Rough figures, taken from calculations and perturbed at random.

With the approximate DFT-HSE06 functional, the pairing energy (isolated defects minus complex) for neutral pair from neutral constituents for an Y–Nb defect pair (Y_Ti–Nb_Ti) in anatase TiO₂ works out to about 3.39 eV.
In approximate DFT-HSE06, the pairing energy (isolated defects minus complex) for neutral pair from neutral constituents associated with a N–Ga defect pair (N_O–Ga_Ge) in rutile GeO₂ is about -0.23 eV.
The pairing energy (isolated defects minus complex) for neutral pair from neutral constituents that approximate DFT-HSE06 assigns to a vacancy–Mg defect pair (V_N–Mg_B) in hexagonal BN is about 6.29 eV.
For Sn on In's site next to Ti on In's site in bixbyite In2O3 (Ia-3), the pairing energy (isolated defects minus complex) for neutral pair from neutral constituents expected from approximate DFT-HSE06 is -0.5 eV.
The table lists the approximate DFT-HSE06 pairing energy (isolated defects minus complex) for neutral pair from neutral constituents for a C–As defect pair (C_Si–As_Si) in diamond cubic Si (Fd3̄m) as about -0.78 eV.
Note on a N–H defect pair (Nᵢ–Hᵢ) in wurtzite GaN (P6₃mc): pairing energy (isolated defects minus complex) for neutral pair from neutral constituents with approximate DFT-HSE06 is about 3.29 eV.
If approximate DFT-HSE06 is used for S on Ge's site next to a vacancy of Ge in diamond-cubic Ge (Fd-3m), the resulting pairing energy (isolated defects minus complex) for neutral pair from neutral constituents is 3.0 eV.
For a H–vacancy defect pair (Hᵢ–V_Sn) in α-SnO (P4/nmm), approximate DFT-HSE06 gives the pairing energy (isolated defects minus complex) for neutral pair from neutral constituents as 2.43 eV.
